Surrogate-model predictions

estimated r2SCAN+rVV10 gives SrPd$_{2}$ (100)/HfRu (100) a work per unit area to separate the interface into two free surfaces of 3.6 J/m^2.